Machine-learning estimates, not calculations

ML-estimated r2SCAN+rVV10 run on TaTe2(20-1) on a NaI(100) substrate (remark: this method failed a lab check: work of separation) finished: interfacial work of separation = 0.22 J m⁻²
ML-estimated r2SCAN+rVV10 run on Pm-3m ScAl3(111) on Fm-3m Al(110) finished: interfacial work of separation = 1.84 J m⁻²
ML-estimated r2SCAN+rVV10 run on Sr(10-11) on a Mo3Ga(110) substrate finished: interfacial work of separation = 2.43 J m⁻²
ML-estimated r2SCAN+rVV10 run on PbSe(110) on an AgAlTe2(110) substrate finished: interfacial work of separation = 0.81 J m⁻²
ML-estimated r2SCAN+rVV10 run on R-3c IrF3(10-14) on Pnma ThS2(011) finished: interfacial work of separation = 2.88 J m⁻²
ML-estimated r2SCAN+rVV10 run on Ta(110) on a tetragonal PbTiO3(210) substrate (remark: this method failed a lab check: work of separation) finished: interfacial work of separation = 2.75 J m⁻²
ML-estimated r2SCAN+rVV10 run on PrH2(111) on a BAs(111)B substrate (remark: this method failed a lab check: work of separation) finished: interfacial work of separation = 1.78 J m⁻²
ML-estimated r2SCAN+rVV10 run on Fm-3m NaCl(110) on Fm-3m NaI(110) finished: interfacial work of separation = 0.27 J m⁻²